Surrogate-model predictions for known or invented materials

We ran ML-HSE06 + SOC on the AlAs0.6875P0.3125–In0.125Ga0.875As0.6875P0.3125 heterointerface on GaAs(110) (remark: this method failed a lab check) and found that its valence band step from In0.125Ga0.875As0.6875P0.3125 to AlAs0.6875P0.3125 is -0.57 eV.
When the In0.125Ga0.875As0.6875P0.3125–In0.0625Al0.5Ga0.4375As heterointerface on Al0.875Ga0.125As(001) is calculated with ML-HSE06 + SOC (remark: this method failed a lab check), the valence band step from In0.0625Al0.5Ga0.4375As to In0.125Ga0.875As0.6875P0.3125 is 0.16 eV.